Rough figures, taken from calculations and perturbed at random.

[approximate HSE06 + spin-orbit coupling] The electron barrier from the first layer into the second for the InAlAs (31.25% In)/GaAs heterojunction on a (001) GaAs substrate is -0.16 eV.
In approximate HSE06 + spin-orbit coupling, the electron barrier from the first layer into the second associated with AlP/In0.375Al0.625P on GaAs(110) is 0.1 eV.
With exchange and correlation described by approximate HSE06 + spin-orbit coupling, the electron barrier from the first layer into the second for the CdSTe (18.75% Te)/Al₀.₁₂₅Ga₀.₈₇₅As₀.₁₈₇₅Sb₀.₈₁₂₅ heterojunction on a (110) In₀.₇₅Ga₀.₂₅As substrate (remark: this method failed a lab check: barrier for electrons) is about 0.9 eV.
For the electron barrier from the first layer into the second for the Na₀.₅Ag₀.₅Ta₀.₅Nb₀.₅O₃/LaAlO₃ heterojunction on a (001) Na₀.₅Ag₀.₅Ta₀.₅Nb₀.₅O₃ substrate (remark: this method failed a lab check: barrier for electrons), the approximate dielectric-dependent hybrid + spin-orbit coupling value is 1.90 eV.
Approximate HSE06 + spin-orbit coupling electron barrier from the first layer into the second for the AlAs/GaAsP (31.25% P) heterojunction on a (001) GaAs substrate: 0.00 eV.
Approximate HSE06 + spin-orbit coupling electron barrier from the first layer into the second for the AlAsSb (25% Sb)/GaAsSb (25% Sb) heterojunction on a (001) AlP₀.₅Sb₀.₅ substrate: about -0.32 eV.
With approximate dielectric-dependent hybrid + spin-orbit coupling, the electron barrier from the first layer into the second for the La₀.₅Bi₀.₅Lu₀.₅Y₀.₅O₃/BaZrO₃ heterojunction on a (001) BaZrO₃ substrate (remark: this method failed a lab check: barrier for electrons) is about 0.19 eV.
This section concerns the Hg₀.₆₂₅Cd₀.₃₇₅S₀.₉₃₇₅Se₀.₀₆₂₅/HgCdS (50% Hg) heterojunction on a (001) InP substrate, whose electron barrier from the first layer into the second in approximate HSE06 + spin-orbit coupling is about 0.09 eV.
We report the approximate HSE06 + spin-orbit coupling electron barrier from the first layer into the second for Hg0.5Cd0.5S/Cd0.5Mg0.5S on Zn0.375Mg0.625Se(001) as about 1.2 eV.
